Estimates from a network trained on simulations for materials that may not exist (not first-principles results)

With ML-r²SCAN, we obtain for AuIn2 on CdS(0001) an interface energy of 0.42 J/m².

With ML-r²SCAN, we obtain for CdZnTe2(110) with a Hf2Cu overlayer an interface energy of 0.42 J/m².